Estimates, from a fitted model

Columns: ML-estimated modulus of rigidity [GPa]; ML-estimated formation enthalpy [eV/atom]; ML-estimated highest phonon frequency ω_max [cm⁻¹]; ML-estimated tensile modulus [GPa]; ML-estimated thermal conductivity κ [W m⁻¹ K⁻¹]
Ba<sub>0.03</sub>Eu<sub>0.97</sub> | 8, -0.08, 103, 19, 1.37
Tb<sub>0.08</sub>Sc<sub>0.92</sub> | 30, -0.14, 234, 76, 10.9
Mg<sub>2</sub>Si<sub>0.098</sub>Sn<sub>0.5</sub>Ge<sub>0.392</sub>Bi<sub>0.01</sub> | 38, -0.31, 267, 90, 2.97
Cs<sub>2</sub>Sr(SeO<sub>4</sub>)<sub>2</sub> | 16, -1.79, 905, 40, 1.04
Rb<sub>3</sub>Tb<sub>2</sub>ErS<sub>6</sub> | 29, -2.12, 280, 70, 2.01
Na<sub>2</sub>Yb<sub>2</sub>MgSb<sub>2</sub>S<sub>8</sub> | 21, -1.34, 353, 55, 1.16
ZrTe<sub>1.8912</sub>S<sub>0.0788</sub> | 21, -1.05, 256, 49, 2.35
Zr3GeC2 | 120, -1.02, 600, 280, 27.0